| formula | symmetry | functional | smallest eigenvalue of the unscreened plasma frequency tensor [eV] |
|---|---|---|---|
| SnGa₄Mg₂ | I4/mmm | ML-r2SCAN | 4.00 |